Machine-learning estimates (not simulated directly):

Compound, Space group, System, Theory, Surface energy σ [J m⁻²]
digallium tritelluride (011), Immm, -, ML-r2SCAN, 0.16
NbSiO3, C2/c, (010) surface, ML-r2SCAN+U, 1.24
Ti₃Ru₃SiP₂ (303̄2), P6̄2m, -, ML-r2SCAN+rVV10, 2.43
Sc₂AlMo₄O₁₄ (113), P4mm, -, ML-r2SCAN+rVV10, 1.27
CrNi₉Cu₂ (0001), P3̄, -, ML-r2SCAN, 1.96
HgMg₂S₃ (110), Cmc2₁, -, ML-r2SCAN+rVV10, 0.58
Ni6GaB2, Immm, (001) surface, ML-r2SCAN, 2.13
KNbTlVBr₁₂ (211), C2/m, -, ML-r2SCAN+rVV10, 0.17
Ta₂Nb₅Ni₆ (0001), R3̄m, -, ML-r2SCAN, 2.41
TiMnMo₃C₅ (001), C2/m, -, ML-r2SCAN, 1.91
Ca₂Rh₃Sb (213̄1), R3̄m, -, ML-PBEsol, 1.33
Ti₄AlO₂ (101̄0), P6₃/mmc, -, ML-r2SCAN, 1.75
Sr₂La₄GeIr₆Ru₃ (110), Cm, -, ML-r2SCAN, 1.31
NaGaF6, Pnma, (011) surface, ML-r2SCAN+U+rVV10, 0.33
Ni5O4F2, Pnnm, (102) surface, ML-r2SCAN, 0.99
Mg6HfO8, Cmcm, (110) surface, ML-r2SCAN, 1.36